| Compound | Symmetry | System | Functional | Remark | Result |
|---|---|---|---|---|---|
| Sc4Pt3Cu | Pm | (12-1) surface | ML-DFT-r2SCAN | - | surface energy σ 1.40 J/m^2 |
| R-3m B(10-11) on P-3m1 CaZn2As2(10-11) | - | - | ML-r2SCAN+rVV10 with HSE06 band edges | - | valence band offset (film relative to the substrate) -0.07 eV |
| Ni₃Sb/Si(110) stack | - | - | ML-DFT-r2SCAN | - | interfacial energy σ -0.32 J/m^2 |
| AcCoS₂ | R-3m, #166 | point defect V_Co⁰, Co-rich growth conditions | ML-DFT-r2SCAN | - | ΔE_f -0.11 eV |
| R3m MoS₂(0001)/Ama2 Sr₂SnS₄(100), fit 2 | - | - | ML-r2SCAN+rVV10 | this method failed a lab check | work per unit area to separate the interface into two free surfaces 0.29 J/m^2 |
| CaNiZn(10-12) surface | P6₃/mmc, #194 | - | ML-DFT-r2SCAN | - | E_vac − E_F 3.24 eV |
| R-3m MoB₂(01-12)/P6₃mc GaN(10-10) | - | - | ML-r2SCAN+rVV10 | this method failed a lab check | work per unit area to separate the interface into two free surfaces 2.70 J/m^2 |
| PtS2 | P-3m1 | interstitial Li | ML-DD-RSH-CAM | further charges may be stable | E(+1/0) - E_VBM 1.09 eV |